Surrogate-model predictions

| crystal | functional | remark | separation work [J m-2] |
|---|---|---|---|
| tetragonal Ba2TiSi2O8(110) on hexagonal K3Sb(0001) | ML-estimated r²SCAN+rVV10 | - | 1.08 |
| cubic LaH2(110) on half-Heusler NdPdBi(110) | ML-estimated r²SCAN+rVV10 | this method failed a lab check: work of separation | 1.43 |
| hexagonal YGa2(10-11) on rock-salt ThSe(100) | ML-estimated r²SCAN+rVV10 | - | 1.34 |
| P3221 SiO2(10-10) on P21/c Sr2B2O5(101) | ML-estimated r²SCAN+rVV10 | - | 0.95 |